Estimates, from a fitted model

Table. ML-estimated bulk modulus B [GPa].
O4SSi is 26.1
Ir0.67Se1.96O0.04 is 94
Cu1.96S0.6O0.4 is 90
Br6Na4Sn is 16.5
BaCu2Ga9 is 67
Ni3O7Sr2Yb is 130
La11O20 is 131
BaGe3O10Pr2 is 99